# Machine-learning estimates for materials that may not exist (not first-principles results)

Formula, Symmetry, Method, Incompressibility [GPa]
NiAl15Bi8Y8, "C2, #5", ML-r²SCAN+rVV10, 70
LaNi2Cu3, "P6/mmm, #191", ML-r²SCAN, 128
Zr7CrBi2As3, "P-4, #81", ML-r²SCAN, 110
LaIr3Cu2, "P6/mmm, #191", ML-r²SCAN, 194
Ba3La2Te2S4, R-3m, ML-r²SCAN+rVV10, 43.6
Sc8AsTe4S3, "R-3m, #166", ML-r²SCAN, 81
CaBa3S4, Pm-3m, ML-r²SCAN+rVV10, 48.9
MnIn2Br4, "Fddd, #70", ML-r²SCAN+U+rVV10, 16.1
HfTi2I2, "P4/mbm, #127", ML-r²SCAN, 31.0
NaYAs2O7, I4/mmm, ML-r²SCAN, 107
Li3Co4Si8, "Pm-3m, #221", ML-r²SCAN, 155
KCu2PS4, "I-42m, #121", ML-r²SCAN+rVV10, 50.8
K2MoO2S2, C2/c, ML-r²SCAN+rVV10, 23.4
Na4Ga3Ge3O12Br sodalite, -, ML-r²SCAN, 51.0
Ba2CaTi2InRh2, "Pmm2, #25", ML-r²SCAN, 36.3
Ba3Ga2NbSi, "Imm2, #44", ML-r²SCAN, 30.0